Estimated by a model fitted to DFT

[surrogate r2SCAN+rVV10] Fm-3m PbTe(110) on I-42d CuAlSe2(110): W_sep = 0.56 J m⁻²
[surrogate r2SCAN+rVV10] cubic La (110) grown on MoP (10-10): W_sep = 3.25 J m⁻²
[surrogate r2SCAN+rVV10] Co₂AlSi₂ (0001) grown on AgScSe₂ (0001) (remark: this method failed a lab check: work of separation): W_sep = 1.37 J m⁻²
[surrogate r2SCAN+rVV10] YbPd (111) grown on TiGe₂ (001): W_sep = 2.75 J m⁻²
[surrogate r2SCAN+rVV10] Mo (100) grown on TiGe₂ (001): W_sep = 4.18 J m⁻²
[surrogate r2SCAN+rVV10] Mg (0001) grown on Ba₂NF (10-14) (remark: this method failed a lab check: work of separation): W_sep = 0.75 J m⁻²
[surrogate r2SCAN+rVV10] Pm-3m LaAlO3(110) on Pca21 CoAsS(010): W_sep = 0.89 J m⁻²
[surrogate r2SCAN+rVV10] ScS (100) grown on FePd (101): W_sep = 1.95 J m⁻²
[surrogate r2SCAN+rVV10] Sc (0001) on top of fluorite-type ThO₂ (111) (remark: this method failed a lab check: a work of adhesion's change between two substrates): W_sep = 1.54 J m⁻²
[surrogate r2SCAN+rVV10] InP (110) grown on LaCuOSe (102): W_sep = 0.8 J m⁻²
[surrogate r2SCAN+rVV10] Ti₅Si₃ (10-10) grown on Ti₃AlC (110): W_sep = 5.05 J m⁻²
[surrogate r2SCAN+rVV10] BaAg₅ (10-10) grown on Ba₃W₂O₉ (11-20) (remark: this method failed a lab check: work of separation): W_sep = 1.23 J m⁻²